Surrogate-model predictions

MAX-phase Ti2GaN(10-10) covered by orthorhombic Cu2GeTe3(010); ML-estimated r2SCAN+rVV10; work of separation per unit area: 1.2 J m⁻²
Fm-3m Au(111) on P63/mmc Lu(0001); ML-estimated r2SCAN+rVV10; work of separation per unit area: 4 J m⁻²
Pm-3m TiRe(100) on R-3m KLaS2(10-11); ML-estimated r2SCAN+rVV10 (remark: this method failed a lab check: work of separation); work of separation per unit area: 1.6 J m⁻²
C49 HfGe2(021) covered by orthorhombic SrSn(001); ML-estimated r2SCAN+rVV10; work of separation per unit area: 1.2 J m⁻²
Rh(111) on γ-LiAlO2-structured LiAlO2(100); ML-estimated r2SCAN+rVV10 (remark: this method failed a lab check: a work of adhesion's change between two substrates); interface separation energy: 0.8 J m⁻²
orthorhombic Al2TiO5(011) covered by rhombohedral Bi4Se3(0001); ML-estimated r2SCAN+rVV10 (remark: this method failed a lab check: work of separation); work of separation per unit area: 0.2 J m⁻²
full-Heusler Co2FeSi(100) covered by tetragonal FePt(001); ML-estimated r2SCAN+rVV10; work of separation per unit area: 7.2 J m⁻²
Y(0001) on Al2O3(100) (β-gallia type); ML-estimated r2SCAN+rVV10 (remark: this method failed a lab check: a work of adhesion's change between two substrates); interface separation energy: 0.9 J m⁻²